Learned estimates of DFT results for real and hypothetical materials.

According to ML-r2SCAN, trigonal Li3Ta6O11 (space group P-3m1) has an effective mass of a hole (m*_h) of 3.07 m0.